Estimated by a model fitted to DFT

crystal & symmetry & system & method & remark & result \\
\hline
C & Fd-3m & complex of a La_C substitution and a C_i interstitial & ML-predicted HSE06 & shallow levels aren't counted & +3/+2 level, VBM-referenced 0.5 eV \\
wurtzite AlN & - & As substituting for N and Mo occupying one Al site side by side & ML-predicted HSE06 & shallow levels aren't counted & transition level above valence band (0/-1) 4.55 eV \\